Surrogate-model predictions

Compound, Symmetry, System, Method, Remark, Result
"hafnon, HfSiO4", -, nearest-neighbor pair of a Si_Hf substitution and Ag on the Si site, ML-predicted HSE06, shallow levels aren't counted, +1/0 thermodynamic level (from VBM) 0.81 eV
monoclinic ZrO2, -, Zr_O substitutional defect in the first coordination shell of a single Mn interstitial, ML-estimated HSE06, shallow levels aren't counted, ε(+3/+2) referenced to the valence band edge 3.28 eV
zinc-blende AlAs, F-43m, Nb substituting for Al beside B replacing an Al atom, surrogate HSE06, shallow levels aren't counted, location of ε(+2/+1) above the valence band edge 0.58 eV
wurtzite GaN, P63mc, first-neighbour pair formed by one Mg atom in place of a host Ga atom and La on the Ga sublattice, ML-predicted HSE06, shallow levels aren't counted, thermodynamic charge transition level (0/-1) from the valence band 0.8 eV